Surrogate-model predictions

* Rh(001)/SrMoO₄(112): estimated r2SCAN+rVV10 (remark: this method failed a lab check: a work of adhesion's change between two substrates) work of separation W_sep 1.03 J/m²
* hexagonal MoP(0001)/TiSi₂(001) (Cmcm) stack: estimated r2SCAN+rVV10 work of separation W_sep 4.85 J/m²
* Ti(0001)/Mo₂B(101): estimated r2SCAN+rVV10 (remark: this method has passed no lab check, and failed one on pairs that react) work of separation W_sep 5.17 J/m²
* tetragonal Ta₃B₂(110)/NaCl-type HgPo(100) stack: estimated r2SCAN+rVV10 work of separation W_sep 2.78 J/m²
* tetragonal Hf₂Ge(211)/cubic NiMnSb(111) stack: estimated r2SCAN+rVV10 work of separation W_sep 3.1 J/m²
* cubic NdB₆(111)/A15 W(110) stack: estimated r2SCAN+rVV10 work of separation W_sep 3.3 J/m²
* cubic BAs(111)B/hexagonal YSF(0001) stack: estimated r2SCAN+rVV10 work of separation W_sep 0.55 J/m²
* B2 HoHg(110)/orthorhombic ZrGe₂(021) stack: estimated r2SCAN+rVV10 work of separation W_sep 2.09 J/m²
* orthorhombic Ag₂BaSnS₄(010)/monoclinic GeS₂(001) stack: estimated r2SCAN+rVV10 work of separation W_sep 0.18 J/m²
* hexagonal YCu₅(10-10)/tetragonal MoO₂(100) stack: estimated r2SCAN+rVV10 work of separation W_sep 2.63 J/m²
* C2/m Sr2Ru3O10(100) on Fm-3m YH2(111): estimated r2SCAN+rVV10 work of separation W_sep 3.3 J/m²
* tetragonal TiSb₂(101)/hexagonal Ta₃AlC₂(0001) stack: estimated r2SCAN+rVV10 work of separation W_sep 3.37 J/m²
* tetragonal MgF₂(110)/foordite SnNb₂O₆(100) stack: estimated r2SCAN+rVV10 work of separation W_sep 0.19 J/m²
* monoclinic CuAl(10-1)/cubic ZrIr₃(100) stack: estimated r2SCAN+rVV10 work of separation W_sep 5.45 J/m²
* CsCl-type ErMg(110)/tetragonal Zr₅Te₄(100) stack: estimated r2SCAN+rVV10 work of separation W_sep 1.47 J/m²
* orthorhombic PtGe(001)/hexagonal Ti(0001) stack: estimated r2SCAN+rVV10 work of separation W_sep 3.79 J/m²
* Pm-3m SrMg(100) on Im-3m Cs(110): estimated r2SCAN+rVV10 work of separation W_sep 0.49 J/m²
* I4/m Ti5Te4(100) on P4/nmm Ba2OTe(001): estimated r2SCAN+rVV10 (remark: this method failed a lab check: work of separation) work of separation W_sep 0.2 J/m²
* cubic TiIr₃(110)/tetragonal CuAlS₂(101) stack: estimated r2SCAN+rVV10 (remark: this method failed a lab check: work of separation) work of separation W_sep 2.17 J/m²
* tetragonal BaHI(001)/cubic Li₂Te(110) stack: estimated r2SCAN+rVV10 work of separation W_sep 0.17 J/m²
* P-3m1 CaO2H2(0001) on Fm-3m Li2Te(110): estimated r2SCAN+rVV10 work of separation W_sep 0.25 J/m²
* β-Co(100)/orthorhombic RuAs₂(101) stack: estimated r2SCAN+rVV10 (remark: this method failed a lab check: work of separation) work of separation W_sep 2.89 J/m²
* cubic TiN(100)/tetragonal W₂B(101) stack: estimated r2SCAN+rVV10 work of separation W_sep 2.61 J/m²
* CuPd(110)/KBr(110): estimated r2SCAN+rVV10 (remark: this method failed a lab check: a work of adhesion's change between two substrates) work of separation W_sep 0.64 J/m²
* cubic PbTiO₃(110)/PuBr3-type DyCl₃(010) stack: estimated r2SCAN+rVV10 work of separation W_sep 0.42 J/m²
* tetragonal FePt(001)/tetragonal PdHg(111) stack: estimated r2SCAN+rVV10 work of separation W_sep 3.54 J/m²
* orthorhombic Cs₂S₃(010)/tetragonal BaTiO₃(100) stack: estimated r2SCAN+rVV10 work of separation W_sep 0.69 J/m²
* tetragonal BaNb₇O₉(001)/CsCl-type TiRe(100) stack: estimated r2SCAN+rVV10 work of separation W_sep 2.06 J/m²
* L12 TmIn₃(100)/orthorhombic TiSi(210) stack: estimated r2SCAN+rVV10 work of separation W_sep 2.03 J/m²
* cubic Mo₃Si(110)/rhombohedral SrCN₂(01-12) stack: estimated r2SCAN+rVV10 (remark: this method failed a lab check: work of separation) work of separation W_sep 1.74 J/m²
* P63/mmc NiSb(0001) on Pm-3m TiIr3(110): estimated r2SCAN+rVV10 work of separation W_sep 4.25 J/m²
* F-43m ScAuSn(100) on Fm-3m Mg2Si(110): estimated r2SCAN+rVV10 work of separation W_sep 1.62 J/m²